Neural-network predictions for materials that may not exist:

* germanium magnesium aluminum oxide glass (Ge0.87Mg0.11Al0.02O1.88): ML-HSE06 (remark: a learned potential made the glass) estimated bandgap with tail states 4.55 eV
* amorphous Mg47Si40Sr13 oxynitride with 20% N: ML-r2SCAN (remark: a learned potential made the glass) estimated bandgap with tail states 3.25 eV